Properties predicted by machine learning for real and hypothetical materials

According to ML-r2SCAN+rVV10, a film of Ag(110) on cubic BaGeO₃(100) (remark: this method failed a lab check) has a work of interfacial separation of 1.41 J/m².